Estimates, from a fitted model

Columns: ML-estimated electron affinity [eV]; ML-estimated melting temperature [kelvins]; ML-estimated band gap [electron volts]
ZnCdO4(SP)4: 3.34 799 3.3
SnH5N2CCl3 (Pm-3m): 3.42 457 3.4
Na4CdTe3: 2.41 1074 2.4
GeH6CI3N: 3.76 493 1.6
ZnSeO3H10N2: 2.27 550 3.9
Li4PN3: 0.36 1359 4.2
YMnH6CBr3: 2.76 702 3.2
H6SnInBr3N: 3.27 465 2.6
CH5PbN2O3: 2.50 541 3.7
InGa2S4: 4.03 1196 2.8
scandium triiodide: 3.81 1009 2.8
antimony monophosphide: 4.22 916 0.8
Na3BAs2: 2.10 854 1.9
Zn1.3Sn0.7N2: 4.32 1601 1.4
K0.75Li2.25P: 1.62 1123 1.9
K2Rb3LaBr8: 1.09 881 5.4
Rb3DyF6: -0.32 1257 9.2
KCdSb: 2.60 1027 0.33
La0.02Sc0.98N: 3.23 3146 1.2
Sn1.0197Ge0.0103Te: 4.26 1037 0.22
CH5N2Ge0.99Bi0.01Br3: 3.67 461 2.6
I0.99N0.01S1.9: 3.90 415 2.0
CO6NSnCl3: 4.12 395 3.8
Re3P7: 4.67 1933 0.61
Zn2AsN3: 3.49 1536 2.8
Zn0.15Al1.85Te2 (P63mc, #186): 3.78 1147 2.1
Cs0.92In0.08BiF6: 4.91 617 4.5
Ga1.6Rh0.4O3: 4.84 1799 3.0
CH6NSnAs3: 3.42 480 2.0
CaS0.02Te0.98: 2.93 2175 3.8
Tm2Mg3Te15Cd9: 4.14 1211 1.7